# Properties predicted by machine learning for known or invented materials (not first-principles results)

ML-r²SCAN+rVV10 run on Y(0001)/YVO₄(110) (zircon type) stack (remark: this method failed a lab check) finished: separation work = 2.41 J m⁻²
ML-r²SCAN+rVV10 with HSE06 band edges run on P212121 Ag2GeO3(001) on R-3m RbErS2(10-11) (remark: 4f levels left out) finished: valence band offset Ev(Ag₂GeO₃) − Ev(RbErS₂) = 0.00 eV